Estimates, from a fitted model

For each compound: ML-estimated high-frequency dielectric constant; ML-estimated melting point T_m [K]; ML-estimated formation enthalpy [eV per atom]; ML-estimated incompressibility [GPa]; ML-estimated highest optical mode frequency [cm⁻¹]
BaS4Cr2 [Fd-3m, #227] 6.9 1725 -1.37 71 380
Mg0.94Co0.06O 3.02 2500 -2.99 170 521
Zr0.05Ti0.95O2 6.1 1984 -3.28 200 830
Sm2Ir2S7 10.4 1713 -1.33 110 381
WSe9S2 [P2_1/c, #14] 8.0 580 -0.13 16 407
CeP12Ir4 17.8 1815 -0.82 170 499
LaZn6P5 12.6 1493 -0.58 75 333
Li2HgSe2 6.8 1039 -0.93 36 319
Rb0.75Cs0.25Cl 2.31 926 -2.25 17 130
FeI [P42/ncm] 5.7 890 -0.26 21 249
EuBr2 3.29 1044 -2.38 29 146
Te0.94S0.06 23.3 650 -0.01 20 204
Ba0.01Sr0.99N0.86 6.5 1328 -0.69 51 847
KCdAsO4 2.90 1267 -1.74 49 869
Na4BaGe3O9 2.70 1361 -2.21 58 853
I4Tc 7.0 675 -0.24 14 241
Gd4I5 7.5 1288 -1.38 27 163
Y2MnZn2O7 4.47 1770 -2.75 170 663
LiBe0.75Zn0.25P 7.7 1540 -0.66 65 579
CaTb4O7 3.94 2450 -3.75 140 635
Al0.16Fe0.48In0.13Ga0.23N 7.7 1661 -0.47 170 777
pyrochlore Dy2Ru2O7 6.8 2033 -2.50 200 697
EuZn4Se3S2 5.8 1521 -1.21 57 309
CsTlPbS3 6.0 824 -0.61 19 332
Hg2H3Br [P-3m1, #164] 4.66 327 -0.07 14 1448
ZrTe4Pd2O14 4.81 1194 -1.43 65 823
Pb1.83Mg0.16Nb1.84O6.39 5.7 1422 -2.32 90 870
In0.04Tl0.96Br 5.5 695 -0.89 20 53.3
Sr2YCoN3 6.9 1607 -1.03 90 741
Li3TlGa4O8 3.46 1358 -2.12 80 771
La2FeBr8 3.84 888 -1.87 26 208
Co7Sb10F8O18 3.67 1119 -1.68 57 763